Estimated by a model fitted to DFT

β-Si3N4, complex of As substituting for Si and the C-on-N substitution at nearest-neighbour separation by estimated HSE06 → binding energy with pair and constituents neutral 3.68 eV
hexagonal La2O3 (P-3m1), Y_La-F_i complex by surrogate HSE06 → pair binding energy at total charge -1 0.23 eV
4H-SiC, Li_Si-V_Si pair [-2] by ML-predicted r2SCAN → diffusion barrier 3.56 eV
wurtzite GaN (P63mc), As_N-Mn_i pair by ML-HSE06 (remark: shallow levels aren't counted) → thermodynamic charge transition level (+2/+1) from the valence band 1.63 eV
zirconium oxide (#137), interstitial vanadium diffusion, tetragonal, q=+5 by ML-predicted r²SCAN → migration barrier 2.38 eV
orthorhombic Si2N2O, O on the N site paired with substitutional Sn on the Si sublattice by ML-estimated HSE06 (remark: shallow levels aren't counted) → ε(-1/-3) − E_V 6.32 eV
zinc-blende ZnS, one Cd atom in place of a host Zn atom paired with Cu at an interstitial site at nearest-neighbour distance by estimated HSE06 → energy gain upon Cd_Zn(0) + Cu_i(+2) → Cd_Zn–Cu_i(+2) 0.17 eV
HfZrO4 (Pc), Ca on the Zr sublattice in the first coordination shell of the Hf vacancy, an ordered alloy by ML-predicted HSE06 → energy lowering upon pairing, Ca_Zr(-2) + v_Hf(0) → Ca_Zr–v_Hf(-2) 0.82 eV
zinc-blende SiGe, O_Ge-K_i pair, an ordered alloy by estimated HSE06 (remark: shallow levels aren't counted) → location of ε(+1/0) above the valence band edge 0.64 eV
sapphire (Al2O3), F on O's site next to interstitial O by ML-estimated HSE06 → reaction energy gain for F_O(+1) + O_i(0) → F_O–O_i(+1) 0.27 eV
bulk 2H-WSe2, Be_W substitution next to a Br_Se substitution by ML-predicted HSE06 → binding energy of the -2 complex 1.65 eV
Cu2O (Pn-3m), one Si atom in place of a host Cu atom in the first coordination shell of substitutional K on the Cu site by ML-HSE06 → binding energy of the neutral pair 0.35 eV
rhombohedral LaAlO3, +3 state of the Fe interstitial by surrogate r2SCAN → long-range migration barrier 2.14 eV
rutile GeO2 (P42/mnm), F-on-O substitution with the Y_Ge substitutional defect as its nearest neighbour by surrogate HSE06 → binding energy for F_O(+1) + Y_Ge(-1) → F_O–Y_Ge(0) 0.92 eV
polar orthorhombic HfO2, In_Hf-Ti_Hf pair by estimated HSE06 → binding energy associated with In_Hf(-1) + Ti_Hf(-1) → In_Hf–Ti_Hf(-2) -0.1 eV
Ru, vacancy-assisted C on Ru sites (with V_Ru), hcp by ML-estimated r2SCAN → migration barrier 1.59 eV
zinc-blende InP, Si replacing an In atom beside As replacing an In atom by estimated HSE06 → reaction energy gain for As_In(+2) + Si_In(+1) → As_In–Si_In(+3) -0.5 eV
beta-Ga2O3 (C2/m), first-neighbour pair formed by the Cl-on-O substitution and the Cu interstitial by ML-predicted HSE06 → binding energy (positive if they attract) (Fermi level at the conduction band's bottom) 0.74 eV
zinc-blende ZnSe, nearest-neighbour configuration of substitutional La on the Zn site and Li occupying one Zn site by estimated HSE06 → binding energy evaluated at the valence band's top 0.45 eV
bulk 2H-MoS2, Ga substituting for Mo next to a H_i interstitial by ML-estimated HSE06 → binding energy (positive if they attract) (Ga_Mo(-2) + H_i(0) → Ga_Mo–H_i(-2)) 1.45 eV
CuAu-I ordered InGaAs2 (P-4m2), C atom at an interstitial site paired with an extra, interstitial Cl atom, an ordered alloy by ML-estimated HSE06 → fixed-charge binding energy (q = -1) 0.84 eV
Sc2O3 (Ia-3), Br on interstitial sites, q = -1, bixbyite by ML-predicted HSE06 → migration barrier 1.69 eV
Si-I, Pd on Si's site next to interstitial N by estimated HSE06 → binding energy (positive if they attract) (Fermi level at mid-gap) 1.4 eV
cubic In2O3, nearest-neighbor pair of molybdenum at an indium site and lithium replacing an indium atom by ML-HSE06 → complex binding energy with E_F at the host's own trapped hole's level 0.28 eV
α-quartz SiO2, N_O-Sc_Si pair by ML-HSE06 → binding energy (positive if they attract) (Fermi level at mid-gap) -0.28 eV
zinc-blende BAs, F_As substitution beside copper substituting for boron by surrogate HSE06 (remark: shallow levels aren't counted) → transition level above valence band (-1/-2) 1.65 eV
tetragonal SrTiO3, Se substituting for O and Si substituting for O on neighbouring sites by ML-HSE06 (remark: shallow levels aren't counted) → +8/+6 thermodynamic level below the CBM 2.33 eV
germanium, Al occupying one Ge site immediately neighbouring the Ni interstitial by ML-HSE06 → binding energy for all-neutral constituents 0.46 eV
wurtzite ZnO, C on Zn's site next to Sn on Zn's site by estimated HSE06 (remark: shallow levels aren't counted) → location of ε(+4/+2) above the valence band edge 1.23 eV
rutile TiO2, Fe on Ti's site next to La on Ti's site by surrogate HSE06 (remark: shallow levels aren't counted) → CBM-referenced depth of ε(0/-1) 2.61 eV
Au (Fm-3m), Cr migration by the vacancy mechanism, fcc, on Au's site, paired with a vacancy of Au by ML-estimated r2SCAN → diffusion barrier 0.8 eV
CaF2 (Fm-3m), beryllium at a calcium site next to interstitial potassium by surrogate HSE06 → fixed-charge binding energy (q = +1) 0.72 eV